Sr3PbV12O32 [C2/m] by ML-r2SCAN+U -> shear modulus 34.4 GPa
Tl(0001)/monolayer BiOI by ML-r2SCAN+rVV10 -> unrelaxed work of separation 0.36 J/m²
Ge/Al0.4375Ga0.5625As heterojunction on GaAs(001) by ML-HSE06 + SOC (remark: this method failed a lab check) -> hole barrier from the first layer into the second 0.85 eV
Ra5Si2Ge3As10O40 [P21], (001) surface, from the bulk band edges by ML-HSE -> ionization energy 7.93 eV
SrCa2La4Zn5Ga3 [P3m1, no. 156] by ML-r²SCAN -> bulk modulus 43.2 GPa
CsK2Nb3O9 [P21, no. 4] by ML-r²SCAN -> mean electron mass 0.97 m_e
ErAu2 [I4/mmm, no. 139], (103) surface plane by ML-RPBE -> adsorption energy of H by RPBE 0.03 eV
Zn2CuBi [Pnma, no. 62], (100) surface plane by ML-r2SCAN+rVV10 -> surface energy 0.67 J/m2
Ba2MgWO6(110) [Fm-3m] grown on AlAs(110) [F-43m] by ML-r2SCAN+rVV10 with HSE06 band edges -> valence offset (film less substrate) -3.19 eV
SrThGeO5 [P21] by ML-DD-r2SCANH with spin-orbit coupling -> predicted band gap 6.99 eV
In0.5625Al0.4375P/Sn on GaAs(001) by ML-HSE06 + SOC (remark: this method failed a lab check) -> electron barrier from the first layer into the second -0.20 eV
Ni(001) on SrF2(110) (fluorite structure) by ML-r2SCAN+rVV10 with HSE06 band edges -> electron barrier 3.69 eV
indium(II) sulfide (InS) [Pnnm, no. 58], Zn(In) by an ML model of the study of a defect (r2SCAN, against HSE06's band edges) (remark: further charges may be stable) -> defect's formation energy in mid-gap, under the growth that favours it 1.12 eV
CaZn2As2 [P63/mmc], (10-10) surface by ML-RPBE -> adsorption energy of CO by RPBE -0.19 eV
Sm6SnSe3O8 [P3m1, no. 156] by ML-r²SCAN -> hole mass 1.24 m_e
Fm-3m Co2FeAl(110) on R-3m Sb2Te3(0001) by ML-r2SCAN+rVV10 with HSE06 band edges (remark: this method failed a lab check) -> electron barrier -0.19 eV